crystal & space group & system & theory & energy required to interchange two atoms on nearby lattice sites [eV] \\
\hline
AlC & P4$_{2}$/mnm & Al_C + C_Al antisite pair, charge: 0 & ML-r2SCAN & 5.40 \\
CuIn2 & I4/mcm & Cu and In on each other's sites, charge: 0 & ML-r2SCAN & 1.13 \\
bismuth scandate & P6$_{3}$cm & Sc_Bi + Bi_Sc antisite pair, charge: 0 & ML-r2SCAN & 1.18 \\
BaPbV$_{2}$O$_{7}$ & Pc & Ba/V site exchange, charge: 0 & ML-r2SCAN & 4.37 \\
Ba$_{6}$Ga$_{2}$O$_{9}$ & I4/m & Ba_O + O_Ba antisite pair, charge: 0 & ML-r2SCAN & 7.06 \\
YbSbSe3 & P21/c & Sb and Yb on each other's sites, charge: 0 & ML-r2SCAN+rVV10 & 0.98 \\
ScYO$_{3}$ & Pnma & Sc_Y + Y_Sc antisite pair, charge: 0 & ML-r2SCAN & 1.41 \\
Y$_{6}$Sc$_{8}$Ga$_{3}$Si$_{3}$Ni$_{10}$ & Pm & Sc_Ni + Ni_Sc antisite pair, charge: 0 & ML-r2SCAN & 1.67 \\
Mg$_{4}$HfN$_{4}$ & P$\bar{1}$ & Mg_Hf + Hf_Mg antisite pair, charge: 0 & ML-r2SCAN & 0.90 \\
V$_{12}$Rh$_{3}$Pt & Pmmm & V/Rh site exchange, charge: 0 & ML-r2SCAN & 0.18 \\
InP & P63mc & In and P on each other's sites, charge: 0 & ML-r2SCAN+rVV10 & 3.67 \\
BaWSiN$_{4}$ & P6$_{3}$ & W_Si + Si_W antisite pair, charge: 0 & ML-r2SCAN & 2.49 \\